Approximate values from a learned model for real and hypothetical materials (not calculations).

At the ML-r2SCAN+rVV10 level, HgZn6BeSe8 in P-42m shows a formation energy of -0.74 eV per atom.
At the ML-r2SCAN level, YZrAl6 in P4/mmm shows a formation energy of -0.44 eV per atom.
According to ML-PBEsol, TiTaRe2C4 in R-3m has a formation energy of -0.30 eV per atom.
According to ML-r2SCAN+rVV10, Li3CdCl4 in Pmn2_1 has a formation energy of -1.74 eV per atom.
At the ML-r2SCAN+rVV10 level, Ba12CuAu5 in C2/m shows a formation energy of -0.42 eV per atom.
At the ML-r2SCAN level, La6As2PF6 in P-31m shows a formation energy of -3.14 eV per atom.
At the ML-r2SCAN+U level, Mg16NbV7Sb8O48 in P1 shows a formation energy of -2.48 eV per atom.
At the ML-r2SCAN level, YMn4B4 in P2/c shows a formation energy of -0.39 eV per atom.
At the ML-r2SCAN level, SrAu3Ge in I4mm shows a formation energy of -0.51 eV per atom.
According to ML-r2SCAN+rVV10, Cd3In2S6 in R3 has a formation energy of -0.75 eV per atom.
According to ML-r2SCAN+D4, Sm2InBiTe6 in P2_1/c has a formation energy of -1.00 eV per atom.
According to ML-r2SCAN+rVV10, Cs3GaAs2 in P-1 has a formation energy of -0.62 eV per atom.